Task: estimate the ML-r²SCAN result for W4Mn (No. 12).
Answer: elastic stiffness constant C11 442 GPa

Q: What does ML-r²SCAN give for Ni12Nb2P7 (No. 174)?
A: The elastic stiffness constant C11 is 323 GPa.

Q: What does ML-r2SCAN+U give for GdCa3Si4O12 (No. 99)?
A: The elastic stiffness constant C11 is 210 GPa.

Q: What does ML-r2SCAN+rVV10 give for C20H28Ag2N4O10Os2 (No. 2)?
A: The elastic stiffness constant C11 is 27 GPa.